Pr2Hf4SiPdO15 in Cmcm, #63
functional: ML-DFT-r2SCAN
remark: 4f levels left out
predicted bandgap: 1.58 eV

Na4HCl2F in P2/m
functional: ML-r2SCAN+rVV10
ΔHf: -1.88 eV atom⁻¹